Estimates, from a fitted model

# ML-estimated elastic modulus [GPa]; ML-estimated heat of formation [eV/at.]
Ho2CoGe2: 151 -0.81
TiNiCo: 201 -0.37
Pt4Sb7.99Sn4.01: 104 -0.43
Ta0.54Al0.0765Ga0.0135Fe0.37: 255 -0.19
Nb2P0.9As0.1C: 356 -0.86
Co0.57Rh1.43: 313 0.02
BaCo2As1.63P0.37: 115 -0.69
Ge0.08Pb0.92Se0.8Te0.2: 63 -0.45
La13Eu2: 33.1 -0.03
ZrSn: 136 -0.69
Br6Mn4C7N3: 23.8 -0.20
Ti0.8W0.2C: 502 -0.84
Si3.04Al0.8272Ru0.0528Ta0.08: 134 -0.03
C2/c Cr4Y2Mn3C3: 195 -0.28
HfGe0.1Si0.9O4: 289 -3.50
P-3m1 RbAu3Pt0.16Se1.84: 19.0 -0.37
CaO5Pb2: 123 -1.58
MgTiNb4N4: 337 -1.22
Fm-3m Fe0.9Al0.1O0.97: 150 -1.64
Nb0.97Ti0.03FeSb: 223 -0.34
Al(VB)2: 360 -0.63
Pr2Mg3Cu9P7: 131 -0.61
Er0.667Yb0.6003Gd0.0667Lu0.667Si2O7: 188 -3.54
HfCoAs: 238 -0.85